film of cubic KCl (100) on tetragonal AlInP2 (112) [zincblende (110)], fit 2 | ML-r²SCAN+rVV10 (remark: this method failed a lab check) | work of separation 0.2 J m⁻²
Mg0.625Zn0.375S/In0.5Al0.3125Ga0.1875As0.8125P0.1875 interface grown on InP(110) | ML-HSE06 with spin–orbit coupling (remark: this method failed a lab check) | barrier height for electrons going from Zn0.375Mg0.625S to In0.5Al0.3125Ga0.1875As0.8125P0.1875 -0.3 eV
ScS2 (P-1, triclinic), temperature: 300 | ML-r2SCAN meta-GGA | Tr(κ_L)/3 of the isotopically pure material at 300 K (BTE, r2SCAN functional) 5 W m-1 K-1
SiTi7Cu8 (Fm-3m), Cu migration by the vacancy mechanism, path: the easiest | ML-r²SCAN on a learned potential's paths | activation energy for migration 0.7 eV
film of orthorhombic Li2PdO2 (001) on tetragonal BPO4 (100) | ML-r²SCAN+rVV10 (remark: this method failed a lab check) | work of separation 0.4 J m⁻²
SrHfPt2 (P4/mmm, tetragonal) | ML-r2SCAN meta-GGA | ρ(300 K) 17 uOhm cm
amorphous Sn13.1Zn12.4In8.8Al5.6O60.2 | ML-r²SCAN+rVV10 (remark: a learned potential made the glass) | formation energy -1.9 eV/atom
amorphous Sn20.8Zr10Zn3.8O65.4 | ML-r2SCAN meta-GGA (remark: a learned potential made the glass) | static dielectric constant ε_0 17